A fitted model's guesses for known or invented materials (not first-principles results)

With ML-r²SCAN, we obtain for Sc₂GeSe₅ (P1̄, No. 2) a high-frequency dielectric constant ε∞ (r2SCAN) of 8.0. With ML-r2SCAN+rVV10, we obtain for P-4m2 AlInP2(100) [zincblende (110)] on Pnma SrTa2O6(001), fit 4 (remark: this method failed a lab check) a separation work of 1.01 J m-2. Calculations on the Mo (110)–Al-terminated Nb₂AlC (0001) interface with ML-r2SCAN+rVV10 (remark: this method failed a lab check) yield an ideal work of separation (W_sep) of 4.45 J m-2. With ML-r²SCAN, we obtain for the Zn_Ge + Ge_Zn antisite pair in SrZn₂Ge₂ (I4/mmm, No. 139) (charge: 0) an energy cost of swapping two nearby atoms of 0.81 eV. With ML-r2SCAN+rVV10 with HSE06 band edges, we obtain for monolayer BiOBr/Sc (0001) (remark: this method failed a lab check) a ΦBn of -0.72 eV. Calculations on Sr₂NiHg₂As₆ (Cmc2₁, No. 36) with ML-HSE yield an estimated energy band gap of 0.00 eV. Calculations on a (110)-oriented surface of SrCo₅Pt₆Rh₁₂ (F4̄3m, No. 216) with ML-r²SCAN yield an E_vac − EF of 4.35 eV. Calculations on monolayer BiOCl/Pt₃Sn (111) with ML-r2SCAN+rVV10 with HSE06 band edges (remark: this method failed a lab check) yield a ΦBn of 0.28 eV. Calculations on B₀.₅₁Si₀.₄₉O₀.₇₃N₀.₆₈ glass with ML-r²SCAN (remark: a learned potential made the glass) yield an εs of 4.93. Calculations on Ba₉AlSb₄As₃ (P2₁/c, No. 14) with ML-r2SCAN+rVV10 yield a CBM effective mass of 1.11 m₀. Calculations on Sc₃₂TiIr₂₈Pd₄W₇ (I4/mmm, No. 139) with ML-r²SCAN yield an E_f of -0.91 eV/atom. With ML-r2SCAN+rVV10 with HSE06 band edges, we obtain for monolayer PtTe2 on Ni(111) (remark: this method failed a lab check) a ΦBn of 1.00 eV. With ML-r2SCAN+rVV10 with HSE06 band edges, we obtain for hexagonal InN (112̄0) with a hexagonal Ho (101̄0) overlayer (remark: this method failed a lab check; 4f levels left out) a ΦBn of -0.81 eV. With ML-HSE, we obtain for Si on B's site in LiBH4 (P42/nmc) (remark: further charges may be stable) a (+/0) level relative to the valence band maximum of 5.29 eV. With ML-r2SCAN+rVV10, we obtain for the scheelite HfGeO₄ (103)/trigonal CaCd₂Sb₂ (101̄1) interface (remark: this method failed a lab check) a separation work of 1.39 J m-2. Calculations on LaSc2Te4 (Cmcm) with ML-r2SCAN+rVV10 yield an E_f of -1.57 eV/atom. Calculations on Al₈Sn₂Ir₃Au₂ (F4̄3m, No. 216) with ML-r²SCAN yield a bulk resistivity at room temperature of 31.9 μΩ-cm. Calculations on arsenopyrite-type FeAsTe with ML-r²SCAN yield a static k value of 32.7. Calculations on Ge₂₂Te₁₅Se₆₃ glass (at.%) with ML-r2SCAN+rVV10 (remark: a learned potential made the glass) yield a ΔE_form of -0.11 eV/atom. Calculations on RuYO₂(O₂) (Cm, No. 8) with ML-HSE yield an optical dielectric constant of 6.76. Calculations on BeZn₃Te₄ (I4̄2m, No. 121) (300 K) with ML-r2SCAN+rVV10 yield a κ_lat without phonon-isotope scattering of 17.1 W/m·K. Calculations on NaCaBr₃ (R3̄, No. 148) with ML-HSE yield an estimated energy band gap of 5.95 eV. With ML-HSE, we obtain for a Si_O center in oxygen (O) (P3₁21, No. 152) (remark: further charges may be stable) an acceptor ionization energy (0/-) of 3.42 eV. With ML-r²SCAN, we obtain for ZrPt3Ir2 (P4/mmm) an estimated energy band gap of 0.00 eV. With ML-r²SCAN, we obtain for La₄GaCBi (Cmcm, No. 63) an E_f of -0.65 eV/atom. Calculations on a P_S center in ZrSnS₃ (Pnma, No. 62) with an ML model of the study of a defect (r2SCAN+rVV10, against HSE06's band edges) (remark: further charges may be stable) yield a mid-gap defect formation energy in the most favourable chemical-potential limit of 0.99 eV. With ML-r²SCAN, we obtain for Pt₃Sc/a-ZrO₂ (remark: a learned potential made the glass; this method failed a lab check) an effective workfunction Φ_eff of 4.48 eV. Calculations on a GaAs₁₋ₓSbₓ (x = 0.1875)/AlP₁₋ₓSbₓ (x = 0.625) heterostructure, coherently strained to (110)-oriented InP with ML-HSE06+SOC (remark: this method failed a lab check) yield a VBO (GaAs₀.₈₁₂₅Sb₀.₁₈₇₅ − AlP₀.₃₇₅Sb₀.₆₂₅) of 0.28 eV. With ML-r2SCAN+U, we obtain for Fe₇CoGe₆PtO₂₂ (P4₁22, No. 91) an estimated energy band gap of 1.46 eV. Calculations on titanium(IV) telluride (TiTe₂) (P3̄m1, No. 164) with ML-vdW-DF3-opt2 yield an estimated energy band gap of 0.00 eV. With ML-r2SCAN+U, we obtain for VSi₂O₆ (C2, No. 5) a CBM effective mass of 16.7 m₀. With ML-HSE, we obtain for Ni₃CoO₄ (R3̄m, No. 166) an estimated energy band gap of 3.83 eV.